Estimated by a model fitted to DFT

With ML-HSE06, we obtain for the S_O-Cr_i complex in monoclinic Ga2O3 a binding energy with pair and constituents neutral of 0.14 eV.